All results below come from a machine-learned surrogate that estimates what the named method would give; none is a calculation or measurement. Some random noise has been added.

System: Bi at a site normally held by Si at the junction of PdSn3 (relaxed from COD 1536193) and SiGe(001) (remark: an idealized interface); functional: surrogate r2SCAN; solute segregation energy (energy with the dopant at its preferred interface site less that with it in the semiconductor): -1.2 eV.
Based on surrogate r2SCAN, the segregation energy (final minus initial energy as the dopant leaves the semiconductor interior for the best interface site) for an extra Cl atom between lattice sites placed at the TaSi2-on-Ge(110) interface (remark: an idealized interface) is estimated at about -2.75 eV.
Evaluating the dopant segregation energy (positive if the dopant prefers the semiconductor interior to every interface site) for an interstitial Co atom at the interface of Ge(001) with an overlayer of Y5Si3 (remark: an idealized interface) with surrogate r2SCAN gives -2.5 eV.
The predicted segregation energy (final minus initial energy as the dopant leaves the semiconductor interior for the best interface site) for a single Co interstitial at the interface that Ge(001) forms with Yb3Ge5 (remark: an idealized interface), using surrogate r2SCAN, is about -2.0 eV.
Turning to one Bi atom in place of a host Si atom sitting between the SrGe film and the Si(110) surface (remark: an idealized interface), the surrogate r2SCAN segregation energy (minimum dopant energy over interface sites minus its energy within the semiconductor) amounts to about -1.6 eV.
In the surrogate r2SCAN description of substitutional Sn on the Si site located at the Si(110)/ZrC boundary (remark: an idealized interface), the segregation energy per atom (most stable interface position minus a position inside the semiconductor) is -0.44 eV.
Surrogate r2SCAN puts the segregation energy (negative when the best interface site is more stable than a site inside the semiconductor) for an extra Co atom between lattice sites at the junction of Cr3Si (A15) and Si(001) (remark: an idealized interface) at -3.2 eV.
If you need the segregation energy (negative when the best interface site is more stable than a site inside the semiconductor) for the CoSi/Si(111) interface with Sb on a host lattice site (remark: an idealized interface), surrogate r2SCAN gives -1.1 eV.
Question: For the Li (bcc)/Si(111) interface with Te on the Si sublattice (remark: an idealized interface), what is the bulk-to-interface transfer energy (dopant energy at the best interface site minus that in the semiconductor) in surrogate r2SCAN? Answer: -3.0 eV.
The predicted dopant segregation energy (best interface site relative to the semiconductor interior, negative if the interface is preferred) for an interface between amorphous Ta0.7Ga0.3O2.2 and Si(001) containing Pd at an interstitial site (remark: an idealized interface; a learned potential made the glass), using surrogate r2SCAN, is -0.9 eV.
Surrogate r2SCAN puts the segregation energy (minimum dopant energy over interface sites minus its energy within the semiconductor) for a single Be atom replacing Ge at the boundary between Ge(111) and a film of Ir2Si (Co2Si type) (remark: an idealized interface) at about -0.8 eV.
Checked the surrogate r2SCAN segregation energy per atom (most stable interface position minus a position inside the semiconductor) for an interstitial Mn atom in the interfacial region of Rh2Ge/Si(001) (remark: an idealized interface) and got -2.3 eV.
This section concerns one C atom in an interstitial position at the CoSi2/Ge(001) interface (remark: an idealized interface), whose segregation energy per atom (most stable interface position minus a position inside the semiconductor) in surrogate r2SCAN is -3.4 eV.
Turning to an extra Cu atom between lattice sites where V3Sn (relaxed from COD 1540204) meets Si(110) (remark: an idealized interface), the surrogate r2SCAN dopant segregation energy amounts to -1.64 eV.
